Ca3VSi2O8 (space group P-3m1, No. 164)
functional: ML-r2SCAN+U
E_form: -3.19 eV/atom

Ta2Bi3F11Cl2 (space group Amm2, No. 38)
functional: ML-r2SCAN+D4
E_form: -2.64 eV/atom

BaSr2Zr3Si9O27 (space group C2)
functional: ML-r²SCAN
E_form: -3.29 eV/atom

TaGa3 (space group I4/mmm, No. 139)
functional: ML-r²SCAN
E_form: -0.17 eV/atom

Pa2O2Cl5 (space group Cmmm)
functional: ML-r2SCAN+U
E_form: -2.74 eV/atom

NiPt3Ga4 (space group R3, No. 146)
functional: ML-r²SCAN
E_form: -0.61 eV/atom

RhNiRuGe2 (space group P4mm, No. 99)
functional: ML-r²SCAN
E_form: -0.28 eV/atom

Ba3Sr6W4O21 (space group I-42d, No. 122)
functional: ML-r²SCAN
E_form: -2.96 eV/atom

Ag2BeSnTe4 (space group I-4, No. 82)
functional: ML-r2SCAN+rVV10
E_form: -0.20 eV/atom

Cs6Te2S (space group P-31m, No. 162)
functional: ML-r²SCAN
E_form: -1.20 eV/atom

Sr2Nb9Cd5Au9 (space group Cm)
functional: ML-r²SCAN
E_form: -0.26 eV/atom

AlTiN2 (space group P6/mmm, No. 191)
functional: ML-r²SCAN
E_form: -1.51 eV/atom